Table 1. Selected properties of InSb0.83P0.17. ML-estimated band gap: 0.30 eV